A fitted model's guesses for possibly hypothetical materials

We ran ML-r2SCAN+rVV10 with HSE06 band edges on HfSe2 monolayer contacted by Bi(0001) (remark: this method failed a lab check) and found that its Φ_Bn is 0.2 eV.

When Na2Li(SO4)2·4H2O (P21/c) is calculated with ML-r2SCAN+U, the E_f is -1.5 eV/atom.

When tetragonal PtAsBiO6 (P4_2nm) is calculated with ML-r2SCAN+U, the electron effective mass m* is 0.7 m0.

When the (100) surface of cubic Tb3InC (terbium indium carbide) (Pm-3m) is calculated with an ML model of the study of adsorption in HSE06+D4 (starting from r2SCAN's structures), the E_ads of HCOO (HSE06+D4) is -3.9 eV.